formula & space group & method & result \\
\hline
ScPt2Ni & P4/mmm & ML-r²SCAN & Drude plasma energy ħΩ_p 4.33 eV \\
strontium manganese platinum germanide (Sr$_{2}$MnPt$_{4}$Ge$_{3}$) & P$\bar{4}$m2 & ML-r²SCAN & Drude plasma energy ħΩ_p 3.24 eV \\
Rh$_{4}$GeSi$_{3}$ & Pm & ML-r²SCAN & Drude plasma energy ħΩ_p 3.82 eV \\
Zn$_{8}$CrNi$_{5}$IrAu & Cm & ML-r²SCAN & Drude plasma energy ħΩ_p 3.46 eV \\
Ba-Sr-Sn-Pd compound Ba$_{6}$Sr$_{2}$Sn$_{4}$Pd$_{7}$ & P2$_{1}$/c & ML-r²SCAN & Drude plasma energy ħΩ_p 1.42 eV \\
Sr2RhAgC & P4/mmm & ML-r²SCAN & Drude plasma energy ħΩ_p 4.31 eV \\
thulium nickel silicide (Tm$_{2}$NiSi) & P2$_{1}$/m & ML-r²SCAN & Drude plasma energy ħΩ_p 2.11 eV \\
niobium zinc germanide (Nb$_{2}$Zn$_{2}$Ge) & C2/m & ML-r²SCAN & Drude plasma energy ħΩ_p 2.58 eV \\
sodium lithium cerium oxide (Na$_{4}$LiCe$_{3}$O$_{8}$) & C2/m & ML-r2SCAN+U & Drude plasma energy ħΩ_p 0.27 eV \\
Fe$_{6}$B$_{2}$Sb & P4$_{2}$/mcm & ML-r²SCAN & Drude plasma energy ħΩ_p 3.36 eV \\
Ba$_{4}$Sr$_{2}$Pd$_{45}$Pt$_{2}$Rh$_{4}$ & P2/m & ML-r²SCAN & Drude plasma energy ħΩ_p 2.70 eV \\
Mn-Cu-Zn compound Mn$_{2}$CuZn$_{6}$ & P6/mmm & ML-r²SCAN & Drude plasma energy ħΩ_p 4.50 eV \\
Mg3PdGa & Pmmn & ML-r²SCAN & Drude plasma energy ħΩ_p 5.83 eV \\
Pd-Au-Al compound Pd$_{4}$AuAl & C2/m & ML-r²SCAN & Drude plasma energy ħΩ_p 5.85 eV \\
Mn8Zr & I4/mmm & ML-r²SCAN & Drude plasma energy ħΩ_p 2.81 eV \\
titanium niobium indium nitride (Ti$_{6}$Nb$_{2}$In$_{3}$N$_{5}$) & P$\bar{4}$b2 & ML-r²SCAN & Drude plasma energy ħΩ_p 3.28 eV \\
La-Cu-Ni compound La$_{2}$Cu$_{3}$Ni$_{2}$ & C2/m & ML-r²SCAN & Drude plasma energy ħΩ_p 3.42 eV \\
Y4Zn8Co9Cu3 & P6/mmm & ML-r²SCAN & Drude plasma energy ħΩ_p 3.10 eV \\
Sc$_{3}$Ni$_{3}$Sn$_{3}$IrO$_{2}$ & P$\bar{4}$m2 & ML-r²SCAN & Drude plasma energy ħΩ_p 3.32 eV \\
magnesium molybdenum silicide (Mg$_{3}$Mo$_{2}$Si$_{4}$) & C2/c & ML-r²SCAN & Drude plasma energy ħΩ_p 1.94 eV \\
Nb-Ni-Ag compound NbNi$_{6}$Ag & P4/mmm & ML-r²SCAN & Drude plasma energy ħΩ_p 3.15 eV \\
Sc6GaSb2As3 & P42/mmc & ML-r²SCAN & Drude plasma energy ħΩ_p 2.74 eV \\
Ca-Sc-Al-Pd compound CaSc$_{11}$Al$_{2}$Pd$_{14}$ & Cmmm & ML-r²SCAN & Drude plasma energy ħΩ_p 4.62 eV \\
Gd-In-Pd-Au compound Gd$_{2}$In$_{2}$Pd$_{4}$Au$_{3}$ & P4$_{2}$/mmc & ML-r²SCAN & Drude plasma energy ħΩ_p 4.02 eV \\
zirconium iridium germanide (Zr$_{2}$IrGe$_{2}$) & C2/m & ML-r²SCAN & Drude plasma energy ħΩ_p 2.81 eV \\
Ba$_{4}$ZnIn$_{3}$NiAu$_{3}$ & R$\bar{3}$m & ML-r²SCAN & Drude plasma energy ħΩ_p 3.04 eV \\
Y-Zn compound YZn$_{12}$ & I4/mmm & ML-r2SCAN, from the Fermi surface & average Drude plasma frequency 5.79 eV \\
Ca$_{5}$Y$_{4}$Cd$_{2}$Ga$_{5}$Rh$_{2}$ & P2/m & ML-r²SCAN & Drude plasma energy ħΩ_p 2.68 eV \\
Y-Zr-Mn-Zn compound Y$_{3}$Zr$_{13}$Mn$_{3}$Zn$_{5}$ & C2/m & ML-r²SCAN & Drude plasma energy ħΩ_p 1.58 eV \\
La-Y-Au compound LaYAu$_{4}$ & Cmcm & ML-r²SCAN & Drude plasma energy ħΩ_p 3.75 eV \\
scandium hafnium nitride (Sc$_{2}$HfN) & Immm & ML-r²SCAN & Drude plasma energy ħΩ_p 3.28 eV \\
MnV$_{4}$GaPd$_{9}$C$_{8}$ & P$\bar{6}$m2 & ML-r²SCAN & Drude plasma energy ħΩ_p 2.97 eV \\